Predictions of a model fitted to DFT for known or invented materials (not calculations).

Crystal	Theory	γ$_{int}$ [J/m2]
MoNi$_4$ on top of 6H-SiC (0001)	ML-r²SCAN	1.22